Estimates, from a fitted model

# ML-estimated formation enthalpy [eV/atom]
Be2SeO4 = -2.14
Fm-3m Pt2MnIn = -0.58
TmW2 = -0.02
CrCa5O8 = -2.95
KNdMnGa2S6 = -1.39
Cs2WO4 (caesium tungstate) = -2.35
K2SmFeI2O9 = -1.65
Tl2TiCl6 = -1.52
YS6 = -0.84
V0.75Mo0.25O2 = -2.39
W2ZrAl = -0.20
Nb0.96Ta0.04Se1.043 = -0.85
CsCeTi3Co3F23 = -3.20
Dy2SeS2 = -2.34
VGa2 = -0.21
P4/nmm SbPS = -0.19
Ba1.88Ir0.15Ta14.85O32 = -2.96
KAl6InO11 = -3.16
P63/m LuBr3 = -2.12
BiTeF = -1.13
Tb2MnWO7 = -3.04
C4I2O2Pt = -0.19
Hf0.51Y0.49O1.893 = -3.87
Na2NiF4 = -2.70